ML-r2SCAN gives Mo3Ir on amorphous HfO2 with 2 O/nm² between them (remark: a learned potential made the glass) a work of separation W_sep without relaxation of 3.1 J m⁻². ML-r2SCAN gives AlTc on an amorphous HfO₂ substrate (remark: a learned potential made the glass) a work of separation W_sep without relaxation of 2.3 J m⁻². ML-r2SCAN gives CaZr on an amorphous HfO₂ substrate (remark: a learned potential made the glass) a work of separation W_sep without relaxation of 3.0 J m⁻². ML-r2SCAN predicts that Mo₃Lu on an amorphous HfSiO₄ substrate (remark: a learned potential made the glass) has a work of separation W_sep without relaxation of 2.3 J m⁻². ML-r2SCAN predicts that crystalline TaVC₂ on an amorphous HfO₂ substrate (remark: a learned potential made the glass) has a work of separation W_sep without relaxation of 1.7 J m⁻². ML-r2SCAN gives Co₃Bi on an amorphous HfSiO₄ substrate (remark: a learned potential made the glass) a work of separation W_sep without relaxation of 0.1 J m⁻². ML-r2SCAN predicts that largely disordered Hf₃Ca on an amorphous Al₂O₃ substrate (remark: a learned potential made the glass) has a work of separation W_sep without relaxation of 4.3 J m⁻². ML-r2SCAN gives MgZr on an amorphous ZrO₂ substrate (remark: a learned potential made the glass) a work of separation W_sep without relaxation of 2.5 J m⁻².